Estimated by a model fitted to DFT

Within ML-r²SCAN+rVV10, P63/mmc Dy(0001) grown on I41/amd HfSiO4(101) (remark: this method failed a lab check: work of separation) is found to have a separation work of 2.12 J/m2.
Within ML-r²SCAN+rVV10, Fm-3m Rh(110) grown on Im-3m K(110) is found to have a separation work of 1.4 J/m2.
Within ML-r²SCAN+rVV10, Fm-3m Cu(100) on I41/a AgTcO4(101) (remark: this method failed a lab check: work of separation) is found to have a separation work of 1.4 J/m2.
Within ML-r²SCAN+rVV10, Pm-3m PdCu3(100) grown on Fm-3m Rh(110) is found to have a separation work of 4.24 J/m2.
Within ML-r²SCAN+rVV10, Pm-3m CoAl(111) on P63/mmc Tl(0001) is found to have a separation work of 2.22 J/m2.
Within ML-r²SCAN+rVV10, P6/mmm ThNi2(10-10) grown on Cmmm Ta5B6(010) is found to have a separation work of 5.87 J/m2.
Within ML-r²SCAN+rVV10, Pnma YFeO3(100) grown on R3c BiAlO3(11-20) is found to have a separation work of 3.09 J/m2.
Cmcm NbB(001) on P63/mmc AuSn(0001) was studied in ML-r²SCAN+rVV10, where its separation work equals 2.75 J/m2.
Within ML-r²SCAN+rVV10, Y(0001) on B-terminated ScB2(0001) (aluminium diboride type) (remark: this method has passed no lab check, and failed one on pairs that react) is found to have an ideal work of separation (W_sep) of 5.26 J/m2.
Pnma IrGe(011) on P-3m1 Sb2Te(0001) was studied in ML-r²SCAN+rVV10, where its separation work equals 1.09 J/m2.
Cmcm YSi(001) grown on Fd-3m YRh2(100) was studied in ML-r²SCAN+rVV10, where its separation work equals 2.97 J/m2.
Within ML-r²SCAN+rVV10, Im-3m Nb(100) grown on I4/m Nb5Te4(110) is found to have a separation work of 2.1 J/m2.